{"compound": "MnCr₂FeSb₂F₁₂", "space_group": "P3m1", "method": "ML-r²SCAN+U", "E_form [eV per atom]": -2.43}